Values estimated by a neural network for materials that may not exist:

zirconium copper nitride (Zr4CuN) (space group C2/m), (111) slab by an ML model of the study of adsorption in HSE06 (starting from r2SCAN+rVV10's structures) => DFT-HSE06 adsorption energy of atomic oxygen -3.37 eV
Ca2NbSi7Ag2Ru6 (space group P4/mmm), (112) slab by an ML model of the study of adsorption in HSE06 (starting from r2SCAN's structures) => E_ads of CO (HSE06) -2.36 eV
hafnium zirconium oxide (Hf2Zr2O) (space group P4/mmm), (103) slab by an ML model of the study of adsorption in HSE06+D4 (starting from r2SCAN+rVV10's structures) => HSE06-D4 E_ad of O -3.59 eV
titanium platinum arsenide (TiPtAs2) (space group Pmmn), (021) slab by ML-r2SCAN => E_ads of CH3 (r2SCAN) 0.36 eV
zirconium aluminum germanide (ZrAlGe) (space group Cmcm), (010) slab by ML-r2SCAN => energy of hydrogen adsorption with the regularized-restored SCAN (r²SCAN) functional 0.11 eV
SrAuBi2 (space group Cmcm), (010) surface by ML-RPBE => RPBE ΔE_ads(*H) 0.35 eV
Sc-Cu-Ca compound Sc2CuCa5 (space group P4/mmm), (112) slab by ML-r2SCAN => E_ads of H2O (r2SCAN) -0.96 eV
AlMn31Si8Ag12 (space group Pm), (001) slab by ML-RPBE => RPBE ΔE_ads(*N) 0.07 eV
Ta-V-Be compound TaVBe4 (space group P6/mmm), (10-12) slab by ML-RPBE => RPBE ΔE_ads(*N) -1.96 eV
Ho-Ni-Zn compound HoNi4Zn (space group F-43m), (111) slab by ML-RPBE => RPBE ΔE_ads(*N) -0.50 eV
Sc4PdCu3 (space group P4/mmm), (102) surface by an ML model of the study of adsorption in HSE06 (starting from r2SCAN's structures) => E_ads of COOH (HSE06) -2.50 eV
Pd-Pt-Cu-Al compound Pd7PtCu2Al2 (space group Pm), (001) slab by an ML model of the study of adsorption in HSE06+D4 (starting from r2SCAN's structures) => HSE06-D4 adsorption energy of CO -1.77 eV